Machine-learned estimates follow: all values approximate what the named method would give, and none is a calculation or measurement. Some random noise has been added.

The entry for the Co–P complex (Co<sub>i</sub>–P<sub>Si</sub>) in zinc-blende SiGe (F-43m, chemically ordered alloy) records the ML-estimated HSE06 binding energy (positive if they attract) (between neutral defects) as 0.41 eV.
If ML-estimated HSE06 is used for the complex formed by substitutional zirconium and substitutional zirconium in Ge, the resulting association energy (positive if bound) for neutral defects is 2.0 eV.
For P on Si's site next to interstitial Co in diamond cubic Si (Fd-3m), the ML-estimated HSE06 complex binding energy for neutral pair from neutral constituents (energy cost of separating the pair) is 0.5 eV.
For a complex of one vacancy and three S on adjoining lattice sites in diamond cubic silicon (Fd-3m, no. 227) with one Na atom in an interstitial position attached, the incremental binding energy (separate cluster and interstitial minus the combined complex, all neutral) at the ML-estimated HSE06 level of theory is about 2.81 eV.
Applied to an extra Fe atom between lattice sites added to a vacancy with four N on neighbouring lattice sites in Si, ML-estimated HSE06 gives the interstitial trapping energy (energy before capture minus energy after, neutral charge states throughout) as 0.3 eV.
ML-estimated HSE06 binding energy for neutral pair from neutral constituents (isolated defects minus complex) for Y on Ge's site next to interstitial N in diamond-cubic Ge (Fd-3m): 2.4 eV.
Entry for a nearest-neighbor H(Ge)–Mg(Ge) pair in zinc-blende SiGe (F4̄3m, long-range-ordered alloy): ML-estimated HSE06 binding energy of the complex (positive = bound) for neutral defects = 1.84 eV.
Evaluating the pairing energy (energy released on pairing) for neutral defects for Ge on Si's site next to interstitial Zr in diamond cubic Si (Fd-3m) with ML-estimated HSE06 gives 0.29 eV.
The ML-estimated HSE06 number for the binding energy for neutral defects (positive means attraction) of the Cd-Cr pair (Cd(Ge)–Cr(Ge)) in diamond-cubic germanium (Fd-3m, cubic) is about 0.3 eV.
As for an extra N atom between lattice sites bound to the dopant-decorated vacancy N4V in diamond-cubic Ge (Fd-3m) (remark: all defects neutral), the interstitial trapping energy with ML-estimated HSE06 comes out at 2.6 eV.
Evaluating the binding energy for neutral pair from neutral constituents (positive if bound) for the Cl_{i}–W_{i} complex in diamond-cubic Ge (No. 227) with ML-estimated HSE06 gives 0.5 eV.
Note that the ML-estimated HSE06 interstitial detachment energy (cost of moving the added interstitial far from the cluster, all species neutral) for a vacant site bordered by two Sn in substitutional positions in diamond cubic Si (Fd-3m) after capturing one Na atom in an interstitial position is about 1.51 eV.
Turning to a single Mo interstitial attached to a monovacancy with two Te substituted in its first shell in Si (remark: all defects neutral), the ML-estimated HSE06 incremental interstitial binding energy amounts to 2.2 eV.
The ML-estimated HSE06 binding energy (positive if they attract) (between neutral defects) for Al on Ge's site next to interstitial Ni in diamond-cubic Ge (Fd-3m) is 0.9 eV.
